Estimates, from a fitted model

Table. ML-estimated Young modulus [gigapascals].
Sr2CaTi2MnSb6 70
Ta0.4Nb0.6C0.87 450
Fd-3m B0.01C0.99 1100
Nd2Ti2GeO9 170
Si7Mn6Fe16 300
Co2Cu 180
Ta0.1V0.9C 460
Im-3m TaNbV 130
Cr0.36Zn4.64 110
Eu2CaTe2S2O14 77
Zr2Ga2O7 260
Hf0.46Zr0.54C0.96 420
Sr3CuO4 150
Y0.97Ca0.03CrO3 260
PbB2Mo5 290
ScFeSb2 110